Machine-learning estimates, not calculations

At the ML-estimated HSE06 level, Te occupying one O site and the La-on-Hf substitution side by side in m-HfO2 (remark: shallow levels aren't counted) shows a ε(+5/+3) − E_V of 1.06 eV.